{"formula": "CaZrGeO5", "sg": "P-1", "case": "Ca migration by the vacancy mechanism, charge: 2, path: the easiest", "xc": "ML-HSE06 on a learned potential's paths", "migration barrier [eV]": 2.15}
{"formula": "tetragonal Cr1 Hg1 Mo1 O7 Pb1", "sg": "P4_2, #77", "xc": "ML-DFT-r2SCAN", "remark": "without LO-TO splitting", "top optical phonon [cm-1]": 880}